Output of a DFT surrogate for materials that may not exist (not calculations):

With ML-r2SCAN meta-GGA, we obtain for the Ca_Sr + Sr_Ca antisite pair in intermetallic SrCa2LaRu in #123 (charge: 0) an energy to exchange two nearby atoms of 0.19 eV.
Calculations on the barium manganese titanium oxide Ba24MnTi5O36 in #147 with ML-r2SCAN meta-GGA yield a bulk modulus of 82 GPa.
With ML-r²SCAN with HSE06 band edges, we obtain for Li on Mg's site in CaMg3(CO3)4 in R32 (remark: further charges may be stable) a transition level above valence band (0/-1) of 1.90 eV.
With ML-r²SCAN+rVV10, we obtain for Ba5GeBi2 in #62 an energy of formation of -1.02 eV per atom.